Estimates, from a fitted model

Columns: ML-estimated band gap [electronvolts]; ML-estimated formation enthalpy [eV per atom]; ML-estimated shear modulus [GPa]; ML-estimated volume per atom [Å³]; ML-estimated bulk modulus [GPa]
Hg3Te2Cl1.7Br0.3 | 2.49, -0.49, 9.7, 29.5, 25.3
Sr2CdMoO6 (space group P21/c) | 2.67, -2.50, 52, 13.54, 127
Dy3GaCuSe7 | 1.76, -1.52, 29.7, 23.2, 63
Rb5ClO6 | 3.88, -1.35, 10.0, 20.4, 27.5
CsAsW2O8 | 3.39, -2.06, 24.3, 15.59, 44.5
K4Pb3F4Br4O4 | 3.08, -1.76, 11.3, 22.5, 24.5
Ba7O9Au3F5 | 2.59, -2.50, 30.2, 17.99, 72
RbAsPbS4 | 2.01, -0.57, 9.4, 27.8, 17.5
Ga1.96In0.04AgS3.5 | 2.84, -0.76, 22.6, 21.6, 53
KAuCl3.2Br0.8 | 2.15, -1.00, 5.5, 29.0, 13.7
KTe2Sc | 1.67, -1.44, 19.8, 32.0, 31.9
GaN0.86Sb0.14 | 1.55, -0.50, 86, 13.37, 155
RhSbSe3 | 0.78, -0.40, 27.3, 22.5, 55
InSb0.46As0.54 | 0.13, -0.20, 25.2, 30.7, 54
AlCuSnSe4 | 1.43, -0.64, 22.1, 24.6, 40.5
K2BaGeS4 | 3.79, -1.49, 13.4, 27.4, 26.5
tetragonal KBiSO (space group P4/nmm, tetragonal) | 1.64, -1.17, 19.5, 23.2, 38.4
RbB3As2S10 | 2.72, -0.51, 10.5, 22.6, 15.9
Sr1.9Ca0.1BaWO6 | 3.62, -2.98, 46.1, 15.17, 108
Li2SrSnTe4 | 1.13, -0.98, 11.7, 30.6, 24.5
KMnTe9As7 | 0.70, -0.21, 18.3, 28.4, 34.0
RhAsSe | 1.03, -0.67, 82, 17.35, 148
Zn2Te2.96P0.04O8 | 3.79, -1.39, 20.5, 14.75, 46.0
AgH2FO | 4.00, -1.08, 8.5, 10.79, 34.7